# Neural-network predictions for real and hypothetical materials (not calculations)

We ran ML-HSE06 + spin-orbit coupling on In0.4375Ga0.5625As0.9375Sb0.0625/In0.9375Ga0.0625As0.5625P0.4375 on GaAs(001) (remark: this method failed a lab check) and found that its hole barrier from the first layer into the second is 0.20 eV.